Machine-learning estimates for materials that may not exist.

Calculations on non-crystalline GaAsTe (atomic ratio Ga:As:Te = 4:24:72) with ML-HSE06 (remark: a learned potential made the glass) yield an estimated gap without tail states of 1.25 eV.

With an ML model of the study of a defect (r2SCAN, against HSE06's band edges), we obtain for substitutional fluorine on the tellurium site (FTe) in AlLi₅Te₄ (P2₁/m) (remark: further charges may be stable) a defect's formation energy in mid-gap, under the growth that favours it of 1.58 eV.

Calculations on crystalline MoLuN₂/a-Al₂O₃ with ML-r2SCAN (remark: a learned potential made the glass; this method failed a lab check) yield an effective work function of 3.39 eV.

Calculations on V₃PbTe₆ in bilayer form with ML-r2SCAN+rVV10 (remark: this method failed a lab check) yield a work of separation of 0.370 J/m².